According to ML-r2SCAN meta-GGA, the (0001) surface of K2NaB3Te6 (space group R-3m) has a surface energy of 0.13 J/m².

According to ML-HSE06 hybrid DFT, C6H5ClN2O (space group P21/c) has a predicted band gap of 3.85 eV.

At the ML-DFT (PBEsol) level, CaPt2AgSb (space group P2/m) shows a resistivity at 300 K of 23.4 μΩ cm.

According to ML-r2SCAN meta-GGA, Ce7B10S2(10-17) surface (space group P-6m2) has a surface energy of 1.34 J/m².

According to ML-r2SCAN meta-GGA, Na4Ca18Gd3TcF53 (space group P21/c) has a shear modulus of 34.7 GPa.

At the ML-r²SCAN with HSE06 band edges level, a Mo_Nb center in Sr2GaNbO6 (space group I4/m) (defect formation energy minimized over growth conditions) (remark: further charges may be stable) shows a formation energy with Fermi level in mid gap of -1.01 eV.

At the ML-r2SCAN meta-GGA level, the RhSi–β-Ga2O3(001) interface shows an interface energy of 1.32 J/m².

According to ML-r²SCAN+rVV10 with HSE06 band edges, a Ni2Si(101) [Pnma]/AgBr(100) [Fm-3m] Schottky contact (remark: this method failed a lab check) has an electron barrier of 1.02 eV.

According to ML-r²SCAN and r²SCAN+rVV10, Ag2Al2Te3O (space group C2) has a static dielectric constant of 10.2.

According to ML-r²SCAN with HSE06 band edges, a V_Ta center in TiTa3O6 (space group Cm) (remark: further charges may be stable) has a transition level above valence band (+1/0) of 0.38 eV.

At the ML-HSE06 hybrid DFT level, amorphous Ge19Si13Te40Se28 (remark: a learned potential made the glass) shows a predicted gap without tail states of 1.66 eV.

According to ML-HSE06 hybrid DFT, KYCoBr6 (space group C2) has a predicted band gap of 3.98 eV.

At the ML-r2SCAN meta-GGA level, a dilute S impurity in α-wolfram shows a heat of solution from its element of 2.77 eV.

At the ML-r²SCAN+rVV10 level, LiMg2InTe4 (space group P-1) (at T = 300 K) shows an isotopically pure lattice thermal conductivity of 3.5 W/(m K).

At the ML-r2SCAN meta-GGA level, Sc2GeO5 (space group I41/amd) shows a shear modulus of 74 GPa.

At the ML-r²SCAN+rVV10 level, Zn2HgTe3(010) surface (space group Cc) shows an ionization potential of 5.33 eV.

According to ML-r2SCAN meta-GGA, SrHfFeRh3 (space group Pmma) has a resistivity at 300 K of 27.6 μΩ cm.

According to ML-r²SCAN+D3, a-As28Si11Se61 (remark: a learned potential made the glass) has a formation energy of -0.15 eV/atom.

According to ML-r2SCAN meta-GGA, Sc2Al17N19 (space group P-43m) has a bulk modulus of 198 GPa.

At the ML-r2SCAN meta-GGA level, Cu2ZnSnSe3S(010) surface (space group Pc) shows an ionization potential of 5.18 eV.

At the ML-r2SCAN meta-GGA level, the crystalline NbPt/Al2O3 interface (remark: a learned potential made the glass; this method failed a lab check) shows an effective work function of 4.52 eV.

At the ML-r2SCAN meta-GGA level, Mg3Cd3N2 (space group Pnma) (remark: without LO-TO splitting) shows a highest zone-center phonon frequency of 583 cm⁻¹.

At the ML-r2SCAN meta-GGA level, AgSn2P3IrO15 (space group P-1) shows a hole mass of 6.5 m_e.

According to ML-DFT (PBEsol), BaV4AgPt2C3 (space group P21/m) has a formation energy of -0.44 eV per atom.